# Properties predicted by machine learning for materials that may not exist (not first-principles results)

LuInBr6 in C2, No. 5 by ML-r²SCAN+rVV10 => hole mass 1.95 m_e
Cs4LaAc3Se8 in R-3m by ML-r²SCAN+rVV10 => hole mass 1.30 m_e
B22P4S3 in R-3m, No. 166 by ML-r²SCAN => hole mass 0.93 m_e
C22H18CuN10O14Se4 in P-1, No. 2 by ML-r²SCAN+rVV10 => hole mass 13.5 m_e
Cu5O2(SO3)2I2 in I4/mmm, No. 139 by ML-r²SCAN => hole mass 1.98 m_e
Ni2Se3SO12 in P-1, No. 2 by ML-r²SCAN => hole mass 11.8 m_e
Rb2AgBr3 in Pnma, No. 62 by ML-r²SCAN+rVV10 => hole mass 4.4 m_e
HgTl2Al3F12 in R-3m, No. 166 by ML-r²SCAN => hole mass 13.6 m_e
Cs3Bi2I6Cl3 in P-3m1 by ML-r²SCAN+rVV10 => hole mass 1.15 m_e
CsAcZnSe3 in Cmcm, No. 63 by ML-r²SCAN+rVV10 => hole mass 1.20 m_e
MgCd3Hg3Te2Se5 in P-3m1, No. 164 by ML-r²SCAN => hole mass 0.67 m_e
FeAs2S4 in Pnma, No. 62 by ML-r²SCAN => hole mass 6.5 m_e
ScUO4 in R-3m, No. 166 by ML-r²SCAN+U => hole mass 6.7 m_e
Zn2Ga4Se5S3 in P21, No. 4 by ML-HSE06+SOC => hole mass 0.96 m_e
LuScTeO6 in P-31c, No. 163 by ML-r²SCAN => hole mass 4.5 m_e
AgCuSb2S4 in P21/m, No. 11 by ML-HSE06 with spin-orbit coupling where it matters, averaged at 300 K => mean hole mass in HSE06 0.98 mₑ
Cs4PtP2 in R-3m, No. 166 by ML-r²SCAN => hole mass 2.83 m_e
yttrium fluorocarbonate in P-62m, No. 189 by ML-r²SCAN => hole mass 2.80 m_e
C8H10N4NiO6S2 in P-1, No. 2 by ML-r²SCAN+rVV10 => hole mass 7.4 m_e
BiCd2NbO6 in R3 by ML-r²SCAN => hole mass 1.64 m_e
NaGdFeO3 in Cmcm by ML-r²SCAN+U => hole mass 4.5 m_e
Rb2MnU3O11 in Pbcm by ML-r²SCAN+U => hole mass 5.5 m_e
magnesium hydride in Pbca, No. 61 by ML-r²SCAN => hole mass 1.00 m_e
Co2FeCl6 in Ibam, No. 72 by ML-r²SCAN+U+rVV10 => hole mass 14.7 m_e
TaTlSe4 in Pmn21, No. 31 by ML-r²SCAN+rVV10 => hole mass 0.75 m_e
C11H12Tm4O3S in P-1, No. 2 by ML-r²SCAN+rVV10 => hole mass 3.8 m_e
Cu2CdGeTe2S2 in C2 by ML-HSE06 with spin-orbit coupling where it matters, averaged at 300 K, over all directions => mean hole mass in HSE06 0.55 mₑ
rhombohedral AlV4S8 by ML-r²SCAN => hole mass 5.0 m_e
C12H18MoN6O3 in R-3, No. 148 by ML-r²SCAN => hole mass 15.7 m_e
Cs2CdSnTe4 in C2/c, No. 15 by ML-HSE => hole mass 0.89 m_e
RbK5Br6 in C2/m, No. 12 by ML-r²SCAN+rVV10 => hole mass 3.3 m_e
BaLa2TiN4 in Cmcm, No. 63 by ML-r²SCAN => hole mass 1.62 m_e